Calculated results with some random noise added

We ran approximate HSE06 on the nearest-neighbour pair of a single Zn atom replacing Al and C occupying one O site in sapphire (Al2O3) (remark: C_O–Zn_Al(+5) may not be converged; the host may rearrange around C_O–Zn_Al(+5); C_O(+6) may not be converged) and found that its binding energy for C_O(+6) + Zn_Al(-1) → C_O–Zn_Al(+5) is 3.74 eV. When the Mg_Hf-N_O complex in monoclinic HfO2 (P21/c) is calculated with approximate HSE06, the binding energy associated with Mg_Hf(0) + N_O(+2) → Mg_Hf–N_O(+2) is 3.67 eV.